monoclinic La8In2Nb3 (C2/m); ML-r2SCAN meta-GGA; cohesive energy with spin-orbit coupling 4.3 eV/atom